Approximate values: calculated results with some random noise added.

Within approximate DFT-HSE06, the migration energy barrier E<sub>m</sub> parallel to the (0 0 1) plane for Cu<sub>i</sub> diffusion in wurtzite ZnO (q = +1) comes to about 0.77 eV.
Q: What is the approximate DFT-r2SCAN E<sub>mig</sub> for 3D diffusion for Ti-vacancy-assisted migration of Ti-site Sn in rock-salt TiN? A: about 3.54 eV.
For S<sub>i</sub> diffusion in rhombohedral LiTaO<sub>3</sub> (q = -2) (remark: In r2SCAN a form with the displaced host atom further from the guest, or the host further rearranged, lies up to 0.3 eV below the lowest compact form; The lowest form's or the saddle's largest moves, in the smaller cell and then in HSE06, add up to over 0.8 Å, so HSE06's value is less sure), approximate DFT-r2SCAN gives the migration barrier along [1 -1 -1] as about 1.33 eV.
When Ti-vacancy-assisted migration of Ti-site Ga in rutile TiO<sub>2</sub> (q = -5) (remark: The guest and the vacancy have formal charges of one sign, so they may repel, and be kept together only by the definition) is treated with approximate DFT-HSE06, the migration energy barrier E<sub>m</sub> parallel to the (0 0 1) plane is 1.65 eV.
The short answer is that the approximate DFT-r2SCAN E<sub>mig</sub> for 3D diffusion for Ti-vacancy-assisted migration of Ti-site Sr in rutile TiO<sub>2</sub> (q = -6) (remark: The guest and the vacancy have formal charges of one sign, so they may repel, and be kept together only by the definition) is 2.38 eV.
Using approximate DFT-r2SCAN, we find that the migration barrier along [0 1 0] for Ru migration by the interstitial mechanism in YF3 (Pnma, orthorhombic, charge +1, unpaired electrons: 1) is about 1.38 eV.
If approximate DFT-r2SCAN is used for Si-vacancy-assisted migration of Si-site B in fluorite-type NiSi<sub>2</sub>, the resulting E<sub>mig</sub> for 3D diffusion is about 1.38 eV.
For S-vacancy-assisted migration of S-site O in zinc-blende ZnS (q = +2), approximate DFT-HSE06 gives the E<sub>mig</sub> for 3D diffusion as about 1.7 eV.
If you need the migration barrier along [0 0 1] for K<sub>i</sub> diffusion in rutile SnO<sub>2</sub> (q = +1), approximate DFT-r2SCAN gives 0.17 eV.
Next is Hf<sub>i</sub> diffusion in zinc-blende InP (q = +2), where approximate DFT-HSE06 puts the E<sub>mig</sub> for 3D diffusion at about 1.4 eV.
